Estimates, from a fitted model

Each compound, then its ML-estimated static dielectric constant
barium ytterbium lutetium oxide (Ba3Yb2Lu2O9), 22.4
rubidium cesium iodide (Rb0.75Cs0.25I), 5.5
AgTi2(PO4)3, 14.8
ZnGe2Cu2O7 (No. 113), 8.5
PbTi0.69Hf0.31O3, 246
La3ClO4, 16.9
Dy2Ru4SeO14, 15.5
Yb0.07Sc0.93BO3, 12.2
CaCu3Ti4O11.94S0.06, 125
Sr2Yb0.95Lu0.05TaCe0.018O6.036, 26.3
cesium yttrium sulfide (CsYS2), 10.7
Sr1.7Ba0.3CuGe2O7, 8.8
Sb0.9In0.1F3, 11.6
CaGeIrO5, 12.9
zirconium tantalum gold oxide (ZrTaAuO6) (No. 136), 25.8
EuGeTaO6, 21.1
Sr3NiNb2O9, 29.5
tin hafnium oxide (SnHfO3), 17.2
ruthenium lead bromide (Ru2PbBr10), 7.5
KEuGeO4, 10.5
SrZr(GeO3)3, 9.9
manganese aluminum oxide (Mn2Al3O7), 9.1
PbTe0.7Ti0.3O3, 61
SrSnGeO5, 14.1
Ba4GaB3O10, 10.3
lead titanium hafnium oxide (PbTi0.64Hf0.36O3) (No. 99), 309
Sb2O2(SeO4) (No. 18), 11.1
Tl2Fe3Sb8S16, 36.2
B2Se3, 6.3
Dy2Si2TeO6, 9.9
Y3MnSm3S9Se, 19.6
lithium strontium zirconium oxide (Li2SrZrO4), 14.6